Surrogate-model predictions

At the ML-estimated HSE06 level, a vacancy of N next to interstitial O in β-Si3N4 (remark: shallow levels aren't counted) shows a +1/-1 ionization level above the VBM of 1.88 eV. According to ML-predicted r2SCAN, Ta_i [+5] in GaAs (zinc-blende) has a migration barrier of 2.28 eV. At the ML-estimated HSE06 level, As(i) [+3] in cuprite Cu2O shows a long-range migration barrier of 0.91 eV. At the ML-r2SCAN level, substitutional Se on the O sublattice diffusing with a O vacancy in charge state +2 in rhombohedral LiTaO3 shows a long-range migration barrier of 2.38 eV. According to ML-estimated HSE06, interstitial I [-1] in AlN (wurtzite) has a migration barrier of 1.29 eV. At the ML-predicted HSE06 level, a Ge_C substitution next to an O_i interstitial in diamond shows a binding energy (attraction positive) for Ge_C(0) + O_i(0) → Ge_C–O_i(0) of 0.03 eV. At the ML-predicted HSE06 level, a Cr atom at an interstitial site beside a V_C vacancy in zinc-blende SiC (remark: shallow levels aren't counted) shows a ε(+1/0) above the valence band maximum of 1.91 eV. At the surrogate r2SCAN level, Co migration by the interstitial mechanism in Sc2O3 (Ia-3) (bixbyite, charge +2) shows a migration enthalpy of 1.54 eV. At the ML-estimated HSE06 level, a complex of Be in place of one Al atom and Ti at an Al site in α-Al2O3 (R-3c) (remark: shallow levels aren't counted) shows a ε(+2/+1) above the valence band maximum of 0.47 eV. At the estimated HSE06 level, a vacancy of Ga next to a vacancy of Ga in wurtzite GaN (remark: shallow levels aren't counted) shows a -3/-4 ionization level above the VBM of 2.67 eV. At the ML-estimated HSE06 level, the 1NN complex of the S_O substitutional defect with substitutional Re on the In site in bixbyite In2O3 shows a binding energy (positive if they attract) (Re_In(+1) + S_O(0) → Re_In–S_O(+1)) of 0.33 eV. At the surrogate r2SCAN level, the -1 state of In in interstitial configuration in silicon shows a migration enthalpy of 0.9 eV.